# Machine-learning estimates for real and hypothetical materials

crystal	theory	remark	unrelaxed work of adhesion [J/m²]
interface between largely disordered CaCr and amorphous ZrO₂	ML-r2SCAN	a learned potential made the glass	3.87
interface between crystalline IrTa and amorphous HfSiO₄, with 4.5 interfacial O atoms per nm²	ML-r2SCAN	a learned potential made the glass	2.03